Estimates from a network trained on simulations for real and hypothetical materials (not calculations).

Task: estimate the ML-r2SCAN+rVV10 with HSE06 band edges result for Br(S) in NbS3 (niobium trisulphide) (space group No. 14) (in the growth environment that most promotes this defect) (remark: further charges may be stable).
Answer: formation energy with Fermi level in mid gap 1.6 eV

Task: estimate the ML-r²SCAN result for Ba2NiPtN (space group P4/mmm).
Answer: phonon-limited resistivity at 300 K 22 μΩ cm